Surrogate-model predictions for possibly hypothetical materials (not simulated directly)

* ordered Sc₀.₇₅In₀.₂₅N [R-3m], Sc(In) center, under the most favorable growth conditions for the defect: ML-r²SCAN with HSE06 band edges (remark: further charges may be stable) E_form (E_F at midgap) -0.1 eV
* TaOsIrZn [P21/m]: ML-DFT-r2SCAN bulk resistivity at room temperature 19 micro-ohm cm